These calculated values have been blurred a little, so none is exact

Compound	Space group	Case	Theory	Binding energy (Fermi level at mid-gap) [eV]
monoclinic HfO2	P21/c	Ti_Hf-Li_i complex	approximate HSE06	0.52